These calculated values have been blurred a little, so none is exact.

Within the approximate DFT (r2SCAN) approximation, the energy barrier for migration along [0 0 1] for diffusion of Hf-site Al via Hf vacancies in hafnium oxide (Pca2_1, polar orthorhombic, charge state -5) (remark: The guest and the vacancy have formal charges of one sign, so they may repel, and be kept together only by the definition) takes the value about 2.71 eV.
With exchange and correlation described by approximate hybrid DFT (HSE06), the (0/1-) level relative to the valence band maximum for Ga_Si-Hf_Si in alpha-quartz silica (remark: Ga_Si–Hf_Si(0) has rearranged away from the named sites; Ga_Si–Hf_Si(-1) is lower with its parts further apart) is about 1.8 eV.
Estimated complex binding energy for (N_C–P_Si)^{••} formed from N_C^{•} + P_Si^{•} (isolated defects minus complex) for N_C-P_Si in 3C-silicon carbide (F-43m) (approximate hybrid DFT (HSE06)): about -0.78 eV.
The approximate hybrid DFT (HSE06) data give the complex binding energy for neutral pair from neutral constituents (isolated defects minus complex) for V_Cu-V_O in cuprite cuprous oxide (remark: the host may rearrange around v_Cu(0)) as -0.2 eV.
In approximate hybrid DFT (HSE06), the interface segregation energy E_seg with respect to bulk Si associated with S in place of Si at the interface of GaP on Si(001) (1.69×10¹⁴ per cm²) is about -0.30 eV.
The approximate DFT (r2SCAN) result for the energy on the Ga site in the third GaN atomic layer relative to the main interface site of a substitutional In impurity (Al or Ga site) at the AlN/GaN(0001) interface (2.85×10¹⁴ per cm²) is 0.12 eV.
Entry for MgS1−xSex (x = 0.875)/InP, pseudomorphic on Ge0.875Sn0.125(110) (remark: this method failed a lab check: barrier for electrons): approximate HSE06 + spin-orbit coupling CBM of InP relative to MgS0.125Se0.875 = -0.7 eV.
Based on approximate DFT (r2SCAN), the (0/2-) level relative to the valence band maximum for F_O-V_Ge in rutile germanium dioxide (remark: the host may rearrange around F_O–v_Ge(0); F_O–v_Ge can rearrange into a lower defect) is estimated at 0.3 eV.
The ΔE_m for 3D migration that approximate hybrid DFT (HSE06) assigns to diffusion of Y-site Mg via Y vacancies in yttrium oxide (Ia-3, bixbyite, charge state -4) (remark: The guest and the vacancy have formal charges of one sign, so they may repel, and be kept together only by the definition) is about 2.42 eV.
The table lists the approximate DFT (r2SCAN) dopant energy in bulk Si relative to bulk Si0.75Ge0.25 for O as an interstitial at the interface of Si on Si0.75Ge0.25(001) (1.66×10¹⁴ per cm²) (remark: the alloy is an ordered stand-in; a nearly equal site gives another shift) as 0.05 eV.
For C_O-F_O in α-quartz silica (P3_221) (remark: the host may rearrange around C_O–F_O(+3); C_O–F_O(+3) may not be converged), the approximate DFT (r2SCAN) metastable (3+/2+) level relative to the valence band maximum is about 0.20 eV.
Next is F_O-V_O in zircon-type hafnium silicate, where approximate PBE0 puts the (2-/3-) level relative to the valence band maximum at about 7.16 eV.
The p-type Schottky barrier obtained with approximate r2SCAN with HSE06 band edges for LaRh3 on AlP(001) (remark: this method failed its lab check) is 1.40 eV.
The approximate PBE0 functional places the (0/1-) level relative to the valence band maximum for Si_Hf-Ta_Hf in monoclinic hafnium oxide at 5.0 eV.
Entry for interstitial H diffusion in hafnium oxide (Pca2_1, polar orthorhombic, charge state +1): approximate DFT (r2SCAN) energy barrier for migration along [0 0 1] = about 0.89 eV.
Here the ΔΦ_Bn for interstitial boron occupying a film void with no near neighbours (site 1) in wide model 8 of the amorphous Ti0.50(Si,Ge)0.50-on-Si0.5Ge0.5 contact is given by approximate HSE06 + spin-orbit coupling as about -0.1 eV.
For reference, the approximate r2SCAN+rVV10 with HSE06 band edges CBM of MoS2 relative to WS2 for a MoS2/WS2 van der Waals heterostructure is about -0.52 eV.
This section concerns Sn migration by the interstitial mechanism in MgO (Fm-3m, rock-salt, charge +4), whose ΔE_m for 3D migration in approximate DFT (r2SCAN) is about 3.9 eV.
